Al7Ti14Si7B12 (001) in Cmcm / ML-r2SCAN meta-GGA / WF 4.38 eV